Predictions of a model fitted to DFT for known or invented materials.

Ga6Cu4Bi (Pm-3m) / ML-r2SCAN+rVV10 / ε″ (interband, 5 eV) 4.92
HfCo2Al (P4/mmm) / ML-r2SCAN / ε″ (interband, 5 eV) 12.0
Cu3Ga (I4/mmm) / ML-r2SCAN / ε″ (interband, 5 eV) 7.09
Li2Nb3TeGa6 (Amm2) / ML-r2SCAN / ε″ (interband, 5 eV) 13.5
Li2Co3Bi2S10 (P-6) / ML-r2SCAN+rVV10 / ε″ (interband, 5 eV) 6.97
LaMg4Ru (Pmma) / ML-r2SCAN / ε″ (interband, 5 eV) 4.32
Si4CuZn (P4/mmm) / ML-r2SCAN / ε″ (interband, 5 eV) 9.7
Ba3Ca2Sc2Ge3Au15 (C2) / ML-r2SCAN / ε″ (interband, 5 eV) 5.96
Sr2In4P12Ir9Rh3 (P-42m) / ML-r2SCAN / ε″ (interband, 5 eV) 10.2
Sr8Cu2Te24Pt9Rh4 (P-42m) / ML-r2SCAN+rVV10 / ε″ (interband, 5 eV) 6.94
ScMg3Si4 (Imma) / ML-r2SCAN / ε″ (interband, 5 eV) 7.93
CeGaGe (Cmcm) / ML-r2SCAN / ε″ (interband, 5 eV) 10.1